Approximate values from a learned model for materials that may not exist (not calculations)

Calculations on W3Sn2V3Al6Ti3 (#129) with ML-r²SCAN yield an estimated bandgap energy of 0.00 eV. With ML-r²SCAN, we obtain for BiAl2ZrSr2O9 (#29) an estimated bandgap energy of 0.20 eV.